CaLa4O12PdScY (P-1, No. 2) by ML-r2SCAN meta-GGA → predicted least direct gap slope with log volume -2.58 eV
Ag3Al3Hg2Te8 (P-4, No. 81) by ML-r2SCAN+rVV10 → predicted least direct gap slope with log volume -3.30 eV
CsF6LiV (Cc, No. 9) by ML-r2SCAN+U → predicted least direct gap slope with log volume 0.24 eV
H4LiN2O6RbS2 (P-1, No. 2) by ML-r2SCAN meta-GGA → predicted least direct gap slope with log volume -3.97 eV
Ra2HfOS3 (Immm) by ML-r2SCAN meta-GGA → predicted least direct gap slope with log volume 1.37 eV
Be2SnSiP4 (I-4) by ML-r2SCAN+rVV10 → predicted least direct gap slope with log volume 1.89 eV
AsK3 (P6_3/mmc, No. 194) by ML-r2SCAN+rVV10 → predicted least direct gap slope with log volume -1.52 eV
ZnH18C17S2N14 (P2) by ML-r2SCAN+rVV10 → predicted least direct gap slope with log volume 0.51 eV
Tm5Mo2O12 (Pmn21) by ML-r2SCAN+U (remark: 4f levels left out) → predicted least direct gap slope with log volume 0.83 eV
MnFe6SeO12 (P2/c) by ML-r2SCAN+U → predicted least direct gap slope with log volume 0.52 eV
RbS2Tb (R-3m, No. 166) by ML-r2SCAN meta-GGA (remark: 4f levels left out) → predicted least direct gap slope with log volume 1.64 eV
H3O9P3Y2 (P-1, No. 2) by ML-r2SCAN meta-GGA → predicted least direct gap slope with log volume -0.81 eV
Ca2Be2Zn6AgP7 (C2/c) by ML-r2SCAN meta-GGA → predicted least direct gap slope with log volume 0.74 eV
NY (P6_3mc, No. 186) by ML-r2SCAN meta-GGA → predicted least direct gap slope with log volume -0.52 eV
AgGeHo3P4S12 (P1, No. 1) by ML-r2SCAN meta-GGA (remark: 4f levels left out) → predicted least direct gap slope with log volume 1.18 eV
CrFeO4 (I4_1/a, No. 88) by ML-r2SCAN meta-GGA → predicted least direct gap slope with log volume 1.98 eV